Estimates for ideal, clean interfaces

ML-predicted r2SCAN+rVV10 run on Ti(0001)/PdSi(111) interface finished: work of separation (WoS) = 4.3 J m⁻²
ML-predicted r2SCAN+rVV10 run on Cmme Pb2OClF(001) on P21/c TlAsS2(001) finished: work of separation (WoS) = 0.3 J m⁻²
ML-predicted r2SCAN+rVV10 run on Ni(001) on B-ended TaB2(0001) (aluminium diboride structure) (remark: this method has passed no lab check, and failed one on pairs that react) finished: interfacial cleavage energy = 4.7 J m⁻²
ML-predicted r2SCAN+rVV10 run on Ni₅Ge₃(100)/AuSn(101̄1) interface finished: work of separation (WoS) = 2.4 J m⁻²
ML-predicted r2SCAN+rVV10 run on Co₂FeAl(110)/Ta₂GaC(0001) interface finished: work of separation (WoS) = 5.1 J m⁻²
ML-predicted r2SCAN+rVV10 run on LaGa₂(0001)/PtSb(101̄0) interface finished: work of separation (WoS) = 2.3 J m⁻²
ML-predicted r2SCAN+rVV10 run on Hf(0001) bonded to Sr-terminated SrMoO₃(001) (cubic perovskite type) (remark: this method has passed no lab check, and failed one on pairs that react) finished: interfacial cleavage energy = 1.8 J m⁻²
ML-predicted r2SCAN+rVV10 run on TiAl(101)/monoclinic MoO₂(010) interface finished: work of separation (WoS) = 3.4 J m⁻²
ML-predicted r2SCAN+rVV10 run on Fdd2 Y3Ge5(010) on P-6m2 TaN(10-10) finished: work of separation (WoS) = 1.5 J m⁻²
ML-predicted r2SCAN+rVV10 run on ZrPtGe(101)/Ag₃Sn(100) interface finished: work of separation (WoS) = 2.1 J m⁻²
ML-predicted r2SCAN+rVV10 run on BeTe(111)A/Te₂O₅(100) interface finished: work of separation (WoS) = 1.6 J m⁻²
ML-predicted r2SCAN+rVV10 run on Cmcm ScSi(001) on F-43m GaP(100) (remark: this method failed a lab check: work of separation) finished: work of separation (WoS) = 2.1 J m⁻²